Task: estimate the ML-r²SCAN+rVV10 with HSE06 band edges result for an yttrium-on-vanadium substitution in AgVO3·H2O (Pnma) (remark: further charges may be stable).
Answer: (1+/0) defect level above the top of the valence band 1.0 eV